ML-r2SCAN gives tetragonal Ca1 Cu2 Ge4 Y1 (space group I4mm, tetragonal) a bare plasma frequency ωpl of 4.27 eV. ML-r2SCAN predicts that orthorhombic In2 Mg3 Rh2 (space group Cmmm, orthorhombic) has a bare plasma frequency ωpl of 5.15 eV. ML-r2SCAN predicts that orthorhombic Au3 Ge3 Ni2 (space group Cmcm, orthorhombic) has a bare plasma frequency ωpl of 4.51 eV. ML-r2SCAN gives orthorhombic B3 La6 P3 Pt7 Rh11 (space group Cmcm, orthorhombic) a bare plasma frequency ωpl of 2.30 eV. ML-r2SCAN gives Ca6SmHf6Ag16 (space group Cc) a bare plasma frequency ωpl of 2.23 eV. ML-r2SCAN predicts that monoclinic Hf2 Zn1 Zr1 (space group P2/m, monoclinic) has a bare plasma frequency ωpl of 3.06 eV. ML-r2SCAN gives orthorhombic Au9 Ca2 Pd3 (space group C222, orthorhombic) a bare plasma frequency ωpl of 4.32 eV. ML-r²SCAN+rVV10 predicts that tetragonal La8 Po6 Te7 Ti3 Zn2 (space group P4̄, tetragonal) has a bare plasma frequency ωpl of 1.12 eV.